{"compound": "RbBaCl3", "space_group": "P4/mbm", "method": "ML-r2SCAN+rVV10", "hole mass (along c) [m_e]": 3.9}
{"compound": "Al3 Cr1 Mg2 S8", "space_group": "R-3m", "method": "ML-r2SCAN meta-GGA", "hole mass (along c) [m_e]": 4.4}
{"compound": "At1 O6 Sc1 Sr1", "space_group": "P312", "method": "ML-r2SCAN meta-GGA", "hole mass (along c) [m_e]": 6.0}
{"compound": "Ag1 C2 Ga1 O6", "space_group": "R-3", "method": "ML-r2SCAN+rVV10", "hole mass (along c) [m_e]": 14.8}
{"compound": "BiYCr2O8", "space_group": "I-4m2", "method": "ML-r2SCAN+U", "hole mass (along c) [m_e]": 4.0}
{"compound": "InYLi2Se4", "space_group": "Cmm2", "method": "ML-r2SCAN meta-GGA", "hole mass (along c) [m_e]": 0.90}
{"compound": "ordered Ge0.5Si0.5S2", "space_group": "I-4", "method": "ML-r2SCAN meta-GGA", "hole mass (along c) [m_e]": 1.45}
{"compound": "Ac5 N12 Na5 Si4", "space_group": "P-4b2", "method": "ML-r2SCAN meta-GGA", "hole mass (along c) [m_e]": 2.71}
{"compound": "Ag1 Cl3 Cs2", "space_group": "Pnma", "method": "ML-r2SCAN+rVV10", "hole mass (along c) [m_e]": 10.5}
{"compound": "K3 O3 P1 Te1", "space_group": "R3c", "method": "ML-r2SCAN meta-GGA", "hole mass (along c) [m_e]": 10.3}
{"compound": "Ga1 La1 O2 Te1", "space_group": "I4mm", "method": "ML-r2SCAN meta-GGA", "hole mass (along c) [m_e]": 4.8}
{"compound": "HgBiPdF6", "space_group": "P42nm", "method": "ML-r2SCAN meta-GGA", "hole mass (along c) [m_e]": 5.4}